ML-PBE0 gives SrMnGe7O16 (space group P1, no. 1) an energy of formation of -1.88 eV/atom. ML-r²SCAN+rVV10 gives K2LiScBr6 (space group Fm-3m, no. 225) an energy of formation of -1.94 eV/atom. ML-r²SCAN predicts that ordered Rb0.5Li0.5PO3 (space group Fdd2, no. 43) has an energy of formation of -2.47 eV/atom. ML-r²SCAN gives CaHg3Ti4O12 (space group P63/mcm) an energy of formation of -2.42 eV/atom. ML-r²SCAN gives Al2Ni3As4 (space group Cmce, no. 64) an energy of formation of -0.31 eV/atom. ML-r²SCAN gives CuMnP2Se6 (space group C2, no. 5) an energy of formation of -0.30 eV/atom. ML-r²SCAN gives BaMgSn2O6 (space group C2/m, no. 12) an energy of formation of -2.33 eV/atom. ML-GGA-PBEsol predicts that Ti6Cr6Zn3SiSb2 (space group R-3m) has an energy of formation of -0.17 eV/atom. ML-r²SCAN predicts that Sc3RuC3 (space group Cmcm, no. 63) has an energy of formation of -0.51 eV/atom. ML-r²SCAN gives Zr6C3O2N (space group C2/m, no. 12) an energy of formation of -1.82 eV/atom. ML-r²SCAN predicts that KWO3Br (space group Cmcm) has an energy of formation of -2.14 eV/atom. ML-r²SCAN gives Zr3Co2Rh (space group R3m) an energy of formation of -0.41 eV/atom.